Machine-learning estimates, not calculations

- GaSb-I, Se_Sb-H_i pair: ML-estimated DFT-HSE06 complex binding energy (Se_Sb^{•} + H_i′ → (Se_Sb-H_i)^{×}, positive if bound) 0.87 eV
- HfZrO4 [Pc], Ge on Hf's site next to P on Hf's site, an ordered alloy: ML-predicted DFT-HSE06 complex binding energy (Ge_Hf′′ + P_Hf^{•} → (Ge_Hf-P_Hf)′, positive if bound) 0.92 eV
- alpha-quartz GeO2 [P3_121, #152], Al_Ge-Zn_Ge pair: surrogate DFT-HSE06 complex binding energy (n-type limit, E_F = E_c, positive if bound) -1.55 eV
- sapphire (Al2O3), Ga_Al-Te_O pair: estimated DFT-HSE06 complex binding energy (n-type limit, E_F = E_c, positive if bound) 1.04 eV
- diamond cubic Si [Fd-3m], Ge on Si's site next to P on Si's site: estimated DFT-HSE06 complex binding energy (E_F = E_v + E_g/2, positive if bound) -0.01 eV
- baddeleyite-type HfO2, Si_O-W_Hf pair: surrogate DFT-HSE06 complex binding energy (n-type limit, E_F = E_c, positive if bound) 0.64 eV
- wurtzite AlN [P6_3mc, #186], Si_N-Y_Al pair: estimated DFT-HSE06 complex binding energy (Si_N^{•••••} + Y_Al^{×} → (Si_N-Y_Al)^{•••••}, positive if bound) 1.36 eV
- wurtzite GaN, Cl_N-Zr_Ga pair: ML-estimated DFT-HSE06 complex binding energy (neutral defects, positive if bound) 0.24 eV
- ZrSiO4 [I4_1/amd, #141], Si_O-Ti_Zr pair: ML-DFT-HSE06 complex binding energy (neutral defects, positive if bound) 1.18 eV
- BN [F-43m, #216], Ga_B-Mn_i pair: estimated DFT-HSE06 complex binding energy (p-type limit, E_F = E_v, positive if bound) 0.2 eV
- β-Si3N4 [P6_3/m, #176], B_Si-P_N pair: ML-DFT-HSE06 complex binding energy (neutral defects, positive if bound) 1.98 eV
- α-SnO [P4/nmm, #129], In_Sn-P_O pair: surrogate DFT-HSE06 complex binding energy (In_Sn′ + P_O′ → (In_Sn-P_O)′′, positive if bound) -0.3 eV
- InGaZnO4 [P2/m, #10], Li_Zn-Na_Zn pair, an ordered alloy: ML-estimated DFT-HSE06 complex binding energy (Li_Zn′ + Na_Zn′ → (Li_Zn-Na_Zn)′′, positive if bound) -0.37 eV
- beta-Ga2O3 [C2/m], Fe on Ga's site next to Sc on Ga's site: surrogate DFT-HSE06 complex binding energy (E_F = E_v + E_g/2, positive if bound) 0.03 eV
- alpha-quartz SiO2 [P3_221, #154], Si-site As complexed with the vanadium interstitial: ML-predicted DFT-HSE06 complex binding energy (E_F = E_v + E_g/2, positive if bound) 2.2 eV
- zinc-blende Si0.5Ge0.5, Si-site As complexed with Ge-site vanadium, an ordered alloy: ML-estimated DFT-HSE06 complex binding energy (As_Si^{•} + vanadium_Ge^{•} → (As_Si-vanadium_Ge)^{••}, positive if bound) -0.04 eV
- diamond-cubic Ge, O_Ge-Si_Ge pair: ML-estimated DFT-HSE06 complex binding energy (O_Ge^{×} + Si_Ge^{×} → (O_Ge-Si_Ge)^{×}, positive if bound) 0.48 eV
- ceria (CeO2) [Fm-3m], Nb on Ce's site next to Ta on Ce's site: estimated DFT-HSE06 complex binding energy (neutral defects, positive if bound) 0.36 eV
- rhombohedral LaAlO3 [R-3c], O on La's site next to Zn on La's site: ML-estimated DFT-HSE06 complex binding energy (E_F = E_v + E_g/2, positive if bound) 0.52 eV